Estimates, from a fitted model

Columns: ML-estimated melting point [kelvin]; ML-estimated bulk modulus B [gigapascals]; ML-estimated Debye temperature [K]
Li0.2Na0.8I: 812 16.7 166
Ho26B9Ru8: 1439 89 244
Ba2BrF3: 1333 50.1 251
Na3.92Ag0.08CdP2 (sodium silver cadmium phosphide): 1004 27.0 272
Cs6TlGe3F19: 777 20.0 166
GdIO: 1767 38.1 199
YPd6 intermetallic: 1823 157 298
LiFeC2: 1337 100 549
Mg5B2 (magnesium boride): 1153 62 539
CrSnIr intermetallic: 1607 147 278
NdAg9Sb3P: 1114 77 178
La17Tb2 intermetallic: 1194 28.6 143
SrMg2Ga2N4: 1764 125 518
silicon tetrahydride: 104 3.52 221
CaAg5 intermetallic: 1145 76 228
Cs3TbI6: 992 10.4 98.1